All values below are estimates from a machine-learned model of what the named method would give, not calculations or measurements. Some random noise has been added.

The binding energy (positive if they attract) (between neutral defects) obtained with ML-predicted HSE06 for the vacancy–Ta complex (V_{Ga}–Ta_{Ga}) in gallium(III) antimonide-I is 1.04 eV.
[ML-predicted r2SCAN] The relaxed separation work for the interface between Pb(001) and TaSi2(10-11) containing boron at a coverage of 1.56 ML (remark: not checked against measurements) is 0.6 J m⁻².
Next is the As_Si substitutional defect at the interface of SiGe(100) with an overlayer of ReSi (remark: an idealized interface), where ML-predicted r2SCAN puts the dopant segregation energy at about -1.2 eV.
The total association energy (energy released when the vacancy and all dopants come together, all species neutral) for a single Mg3AlV defect in diamond cubic Si (Fd-3m), according to ML-predicted HSE06, is 5.9 eV.
Evaluating the interfacial work of separation (both surfaces relaxed, impurity retained by the one that binds it more strongly) for the W(110)-on-AlF3(01-12) interface carrying hydrogen impurities at 1.1e15 cm⁻² (remark: this method failed a lab check: a work of adhesion's change between two substrates) with ML-predicted r2SCAN+rVV10 gives about 0.60 J m⁻².
For a complex of one vacancy and four Al on adjoining lattice sites in diamond cubic Si (Fd$\bar{3}$m, no. 227) with cobalt at an interstitial site attached (remark: all defects neutral), the interstitial trapping energy expected from ML-predicted HSE06 is about 2.3 eV.
[ML-predicted HSE06] The binding energy (neutral defects, energy released on pairing) for Bi on Hf's site next to interstitial Al in HfO2 (Pca21) is 1.8 eV.
In ML-predicted HSE06, the full dissociation energy (cost of separating the cluster into a vacancy and individual dopants, all neutral) associated with a complex of one vacancy and two Te on adjoining lattice sites in Si is 5.5 eV.
Within the ML-predicted HSE06 approximation, the binding energy (positive if they attract) (between neutral defects) for an interstitial Mn atom next to an interstitial Mn atom in cubic ZnSe takes the value 2.6 eV.
We consider the Cr(110)/rock salt-type TaN(001) interface after the addition of carbon at 0.20 monolayer coverage (remark: this method has passed no lab check, and failed one on pairs that react), for which the ML-predicted r2SCAN+rVV10 separation energy per unit area (after relaxation, impurity kept on the side that minimizes the energy) is about 3.03 J m⁻².
The ML-predicted r2SCAN prediction for the interface segregation energy (lowest-energy interface site minus semiconductor bulk site) of interstitial gold at the buried interface of CaSi-covered SiGe(100) (remark: an idealized interface) is about -2.80 eV.
